Surrogate-model predictions for possibly hypothetical materials (not first-principles results).

When AuLa3Sr2O9 (P-31m, No. 162) is calculated with ML-DFT-HSE06, the predicted bandgap is 3.65 eV.
When a single sulfur impurity atom in Si (I4_1/amd, No. 141) is calculated with ML-DFT-r2SCAN, the heat of solution ΔH_sol from the pure element is 0.10 eV.